Machine-learning estimates, not calculations

ML-predicted HSE gives Mg at the Ga position paired with Re at the Ga position in wurtzite gallium nitride (remark: shallow levels aren't counted) a (0/1-) thermodynamic transition level above the valence band edge of 2.99 eV.